compound; system; method; heat of solution from its element [eV]
Ag; dilute Hf impurity; ML-r2SCAN; 0.55